Surrogate-model predictions:

We ran ML-r2SCAN+rVV10 on Cs2Al2As2O (C2/m) (remark: without LO-TO splitting) and found that its maximum zone-center phonon frequency (no LO-TO splitting) is 748 cm⁻¹. We ran an ML model of a learned potential on amorphous silicon aluminum lanthanum oxide (Al/(Si+Al+La) = 0.15, La/(Si+Al+La) = 0.15) and found that its density (d) is 2.91 g/cm^3. When monolayer Bi2Se3 on Pd(111) is calculated with ML-r2SCAN+rVV10, the W_ad (unrelaxed) is 1.56 J/m². When triclinic P2S3 (P-1, #2) is calculated with ML-r2SCAN, the ε_∞ (r2SCAN) is 5.07.